According to an ML model of a dielectric-dependent hybrid+SOC, the YSc0.75In0.25O3/PbTiO3 heterojunction grown on BaTiO3(001) (remark: this method failed a lab check) has a CBO (PbTiO3 relative to YSc0.75In0.25O3) of -3.01 eV. At the ML-r²SCAN level, the WNbAlZnN4(210) surface [Pbcm] shows an E_surf of 2.33 J/m². According to ML-r2SCAN+rVV10, melt-quenched amorphous SrWON (41.8 at.% Sr, 6.8 at.% W, 29.8 at.% O and 21.6 at.% N) (remark: a learned potential made the glass) has a density of 4.81 g/cm^3. At the ML-r2SCAN with HSE06 band edges level, Eu on Cu's site in Cu2CdSiSeS3 [Cm] (in the growth that favours it most) (remark: further charges may be stable) shows a ΔHf (EF = E_VBM + Eg/2) of 2.07 eV. At the ML-r2SCAN+rVV10 level, the interface between CoAl (110) and ZrO2-ended BaZrO3 (001) (cubic perovskite structure) (remark: this method failed a lab check) shows an ideal work of separation of 1.27 J/m². At the ML-r2SCAN+rVV10 level, MgF2 (110) (P4_2/mnm) deposited on K2PtCl6 (111) (Fm-3m) (remark: this method failed a lab check) shows an ideal work of separation of 0.31 J/m². At the ML-r²SCAN level, the Sn2Zr2Y3Sb(001) surface [Cmcm] shows an E_vac − EF of 3.22 eV. According to ML-r2SCAN+rVV10, 1L-Bi2Se3 supported on Cr (100) has a Wad (unrelaxed) of 5.64 J/m². At the ML-r2SCAN+rVV10 level, Zn2Cu2Te3S [P212121] (remark: without LO-TO splitting) shows a highest phonon wavenumber at q = 0 (without LO–TO splitting) of 300 1/cm. According to ML-r²SCAN, Ni at infinite dilution in Al [Im-3m] has an enthalpy of solution from the pure element of -1.02 eV. At the ML model of a dielectric-dependent hybrid+SOC level, β-In0.25Ga1.75O3/β-Al0.25In0.5Ga1.25O3 on β-Al0.5In0.25Ga1.25O3(010) (remark: this method failed a lab check) shows a CBO (β-Al0.25In0.5Ga1.25O3 relative to β-In0.25Ga1.75O3) of -0.06 eV. According to ML-r2SCAN with hybrid band edges, the interface between amorphous Lu2O3 and GaP (remark: a learned potential made the glass; this method failed a lab check) has a ΔEc (Lu2O3 minus GaP) of 1.20 eV. According to ML-r2SCAN+rVV10 with HSE06 band edges, Se on the Zn site in Zn2CdSe3 [Cc] (remark: further charges may be stable) has a (1+/0) thermodynamic transition level above the valence band edge of 0.58 eV. At the ML-r2SCAN+U level, the NiV3TiHSe2O15(0001) surface [R3] (from the bulk band edges) shows an ionization energy of 6.84 eV. According to ML-r²SCAN, Sc3Si on amorphous HfO2 with 4.5 O/nm² between them (remark: a learned potential made the glass; this method failed a lab check) has an effective work function of 3.38 eV. According to ML-r2SCAN with HSE06 band edges, the VB2/α-Ga2O3 (0001) metal-semiconductor junction (remark: this method failed a lab check) has an electron Schottky barrier of 0.27 eV. At the ML-r²SCAN level, Mg3Li2GeO6 [P4_2mc] shows an estimated Eg of 4.28 eV. At the ML-r²SCAN level, Pt3Au4Ni2 [R3m] shows an estimated Eg of 0.00 eV. At the ML-r2SCAN+rVV10 with HSE06 band edges level, the Cu self-interstitial in GaCuTe2 [I-42d] (remark: further charges may be stable) shows a (1+/0) thermodynamic transition level above the valence band edge of 1.21 eV. According to ML-r²SCAN, Fe6ZrY2 [P6/mmm] has a K0 of 104 GPa. According to ML-r²SCAN, the Ti5GaS8(001) surface [C2/m] has an E_vac − EF of 4.48 eV. At the ML-r²SCAN level, BaScPd6 [P4/mmm] shows an ωp of 3.72 eV. At the ML-r2SCAN+rVV10 level, melt-quenched amorphous bismuth lead oxide (Bi0.71Pb0.29O1.355) (remark: a learned potential made the glass) shows a density of 8.23 g/cm^3. According to ML-HSE06+SOC, Al0.125Ga0.875As/In0.125Al0.375Ga0.5As0.75Sb0.25 on GaP(001) (remark: this method failed a lab check) has a CBO (In0.125Al0.375Ga0.5As0.75Sb0.25 relative to Al0.125Ga0.875As) of -0.24 eV. At the ML-r²SCAN level, Zn3Cu8Te4Pd5 [C2/m] shows a ρ(300 K) of 37.2 uOhm cm. At the ML-r2SCAN+rVV10 with HSE06 band edges level, 1L-MoSSe (Se side down) supported on PtTe (remark: this method failed a lab check) shows an electron Schottky barrier of 1.17 eV. At the ML-r²SCAN level, CdPt in contact with amorphous Al2O3, with 2 interfacial O atoms per nm² (remark: a learned potential made the glass; this method failed a lab check) shows an effective work function of 5.11 eV. According to ML-HSE06+SOC, the Si0.78125Ge0.15625Sn0.0625/Si0.0625Ge0.9375 heterojunction grown on InP(001) (remark: this method failed a lab check) has a CBO (Si0.0625Ge0.9375 relative to Si0.78125Ge0.15625Sn0.0625) of 0.27 eV. At the ML-r²SCAN level, the Hf4Y2NaC2N5(0001) surface [R-3m] (from the bulk band edges) shows an ionization energy of 1.72 eV. At the ML-r²SCAN level, TaTi3B4 [Cmmm] shows a ρ(300 K) of 15.2 uOhm cm. According to ML-r²SCAN, BiAgCs2Cl6 [Fm-3m] has an electronic part of the relative permittivity at the r²SCAN level of 3.83. According to an ML model of a learned potential, melt-quenched amorphous Se-Te-As-Ga (28 at.% Te, 17 at.% As and 9 at.% Ga, balance Se) has a density of 4.83 g/cm^3.